ML estimates for real and hypothetical materials.

ML-r²SCAN predicts that hexagonal Nb4C2AsP [P-6m2, hexagonal] has a shear modulus of 137 GPa. ML-r²SCAN gives cubic SrYHgPt5 [F-43m, cubic] a shear modulus of 57 GPa. ML-r²SCAN gives Y2Ir2In [C2/c] a shear modulus of 37.8 GPa. ML-r²SCAN+rVV10 gives triclinic KY3PaAgSe8 [P-1, triclinic] a shear modulus of 16.8 GPa. ML-r²SCAN+rVV10 predicts that rhombohedral ZnSnTe3 [R-3m, rhombohedral] has a shear modulus of 12.7 GPa. ML-r²SCAN gives tetragonal V6CuAl5 [P-4, tetragonal] a shear modulus of 77 GPa. ML-r²SCAN gives orthorhombic TiAu4Zn3 [Pnnm, orthorhombic] a shear modulus of 31.1 GPa. ML-r²SCAN predicts that LiIn2Si4AgAs8 [P1] has a shear modulus of 33.8 GPa.